Estimates, from a fitted model

# ML-estimated lattice thermal conductivity [W/(m K)]; ML-estimated rigidity modulus [GPa]
Bi1 Co1 O1 Se1 2.41 32
Bi5 Ce3 Hf1 (P6_3/mcm) 1.52 28
SiSbO3 4.38 27
Sn1 Ti1 Tl1 2.31 36
CePtIn3.7Zn0.3 1.83 36
As2 Cd1 Pb1 4.09 22
Bi2 Co2 Cr2 Sb1 Zr2 3.90 53